compound	symmetry	theory	room-temperature resistivity [micro-ohm cm]
orthorhombic Ca3Ge5	Cmcm	ML-DFT (r2SCAN)	66
monoclinic Ag4Pt3Ni	P21/m	ML-DFT (r2SCAN)	7.8
cubic AgFe16Zr3	Pm-3m	ML-DFT-PBEsol	37.7
Hf2Tl	P-62m	ML-PBEsol + SOC	74
cubic MoCr	Pm-3m	ML-PBEsol + SOC	10.1
monoclinic Al2Zn2K	Pm	ML-DFT (r2SCAN)	24.7
monoclinic SrSb3Ir6RhSe3	Cm	ML-PBEsol + SOC	90
cubic NbTi3N4	Pm-3m	ML-PBEsol + SOC	18.8
tetragonal InRhSc2	P4/mmm	ML-DFT-PBEsol	21.0
Sc2SiSn	R-3m	ML-DFT (r2SCAN)	20.8
cubic Zr3MgN4	Pm-3m	ML-DFT (r2SCAN)	16.7
hexagonal Pd2RuSc6	P-62m	ML-DFT (r2SCAN)	127
monoclinic MoTa3S8	Pm	ML-DFT-PBEsol	110
cubic RhFeTiSi	F-43m	ML-DFT (r2SCAN)	41.4
cubic W3Al14Mg9	F-43m	ML-DFT-PBEsol	58
trigonal IrRhBaO6	P312	ML-DFT (r2SCAN)	133